Compound; Symmetry; Theory; Remark; Estimated band gap [eV]
Fe2Mo2O27SiTi8; P-31c, trigonal; ML-HSE06; -; 3.00
AgCdIn2S6Sm; P4bm, tetragonal; ML-HSE06; 4f levels left out; 1.85
RaSi4O9; P-6c2; ML-HSE06; -; 6.16
NiO5Ti2; Cmc2_1, orthorhombic; ML-HSE06; -; 3.54